Compound & Space group & System & Method & Remark & IP [eV] \\
\hline
SrHfO₃ (strontium hafnate) & Imma, orthorhombic & (101) surface & ML-r2SCAN meta-GGA & - & 5.2 \\
Th3N4 & Pnma & (001) surface & ML-r2SCAN meta-GGA & - & 3.7 \\
IrIn₈Ga₃O₁₈ & P2₁/m, monoclinic & (100) surface & ML-r2SCAN meta-GGA & - & 4.9 \\
HfSi2O6 & C2/c & (111) surface & ML-r2SCAN meta-GGA & - & 7.6 \\
double perovskite NbGdSr₂O₆ & - & (100) surface & ML-r2SCAN meta-GGA & - & 5.5 \\
K2TaSbO6 & C2/m & (11-1) surface & ML-r2SCAN meta-GGA & - & 4.8 \\
MnTa2O6 & P42/mnm & (100) surface & ML-r2SCAN meta-GGA & - & 6.4 \\
La₂Si₂O₇ (lanthanum disilicate) & P2₁/c, monoclinic & (010) surface & ML-r²SCAN+rVV10 & - & 6.4 \\
C₅H₈OP₂Br₄ & C2/c, monoclinic & (111) surface & ML-r²SCAN+rVV10 & - & 6.1 \\
Cu₂BiO₃ & P2₁/m, monoclinic & (001) surface & ML-r²SCAN+U+rVV10 & - & 4.5 \\
NaTeF₅ (sodium pentafluorotellurate(IV)) & Pbcm, orthorhombic & (010) surface & ML-r²SCAN+rVV10 & - & 8.3 \\
Ni₄Li₁₀SbO₁₃ & C2/m, monoclinic & (201̄) surface & ML-r²SCAN+U & - & 4.4 \\
Sc₂Ra₃Li₂O₅S₂ & I4/mmm, tetragonal & (105) surface & ML-r2SCAN meta-GGA & - & 3.6 \\
AlLa₃O₆ & Cmc2₁, orthorhombic & (110) surface & ML-r²SCAN+rVV10 & - & 4.8 \\
Pt₂GeO₆ & P2/m, monoclinic & (101) surface & ML-r2SCAN meta-GGA & - & 7.1 \\
AlGaI₄ & Pnna, orthorhombic & (101) surface & ML-r2SCAN meta-GGA & - & 6.2 \\
SnCu₄Mg₂GeSe₈ & P4̄2m, tetragonal & (100) surface & ML-r2SCAN meta-GGA & - & 5.2 \\
LiI (lithium iodide) & P3̄m1, trigonal & (0001) surface & ML-r²SCAN+D4 & - & 6.9 \\
Na₂O (sodium oxide) & Pnma, orthorhombic & (001) surface & ML-r2SCAN meta-GGA & - & 2.6 \\
CuTb₂KSe₄ & Cmcm, orthorhombic & (001) surface & ML-r²SCAN+rVV10 & 4f levels left out & 4.7 \\
Li₄O₄S₃ & P2₁/m, monoclinic & (101̄) surface & ML-r²SCAN+rVV10 & - & 5.2 \\
C₁₄H₁₄N₂O₅ & P1̄, triclinic & (12̄1) surface & ML-r²SCAN+rVV10 & - & 5.6 \\
LaKSiS₄ & P2₁2₁2₁, orthorhombic & (103) surface & ML-r2SCAN meta-GGA & - & 5.3 \\
Ga4C3 & R-3m & (11-23) surface & ML-r²SCAN+rVV10 & - & 4.2 \\